ML-r2SCAN+rVV10 with HSE06 band edges gives tin diselenide monolayer/palladium(110) (remark: this method failed a lab check) an electron barrier height of 0.2 eV.